{"formula": "AgCu2PSe4", "sg": "I-42m", "case": "Mg on Cu's site, in the growth that favours it most", "xc": "ML-r²SCAN with HSE06 band edges", "remark": "further charges may be stable", "formation energy ΔEf with the Fermi level at the center of the bandgap [eV]": 0.9}
{"formula": "AgNiSbS3", "sg": "P2_12_12_1", "case": "V_Sb, in the growth that favours it most", "xc": "ML-r²SCAN+rVV10 with HSE06 band edges", "remark": "further charges may be stable", "formation energy ΔEf with the Fermi level at the center of the bandgap [eV]": 1.7}
{"formula": "Y4Si3S12", "sg": "P21/c", "case": "Si vacancy, in the growth that favours it most", "xc": "ML-r²SCAN+rVV10 with HSE06 band edges", "remark": "further charges may be stable", "formation energy ΔEf with the Fermi level at the center of the bandgap [eV]": 1.9}
{"formula": "Sr3SnSeS3", "sg": "Pmn2_1", "case": "V_Sr, in the growth that favours it most", "xc": "ML-r²SCAN with HSE06 band edges", "remark": "further charges may be stable", "formation energy ΔEf with the Fermi level at the center of the bandgap [eV]": 0.6}
{"formula": "Ga2Al4O9", "sg": "P-3c1", "case": "interstitial H", "xc": "an ML model of the study of a defect (r²SCAN, against HSE06's band edges, with one trapped carrier's self-interaction removed)", "remark": "further charges may be stable", "formation energy of the defect with the Fermi level at mid-gap, under growth conditions that favour it [eV]": 1.5}
{"formula": "BaSb4Te7", "sg": "P-3m1", "case": "V_Te, in the growth that favours it most", "xc": "ML-r²SCAN+rVV10 with HSE06 band edges", "remark": "further charges may be stable", "formation energy ΔEf with the Fermi level at the center of the bandgap [eV]": 1.3}
{"formula": "PdSiSe3", "sg": "C2/m", "case": "Ag_i", "xc": "an ML model of the study of a defect (r²SCAN+rVV10, against HSE06's band edges)", "remark": "further charges may be stable", "formation energy of the defect with the Fermi level at mid-gap, under growth conditions that favour it [eV]": 0.6}
{"formula": "antiperovskite Sr3BiN", "case": "H_i, in the growth that favours it most", "xc": "ML-r²SCAN+rVV10 with HSE06 band edges", "remark": "further charges may be stable", "formation energy ΔEf with the Fermi level at the center of the bandgap [eV]": 0.1}